Compound & Symmetry & System & Method & Result \\
\hline
TaV5CoSi6 & P4_1, #76 & - & ML-r²SCAN & bulk modulus K 208 GPa \\
Y2C & R-3m & (02-21) surface & ML-r²SCAN & electron work function 2.79 eV \\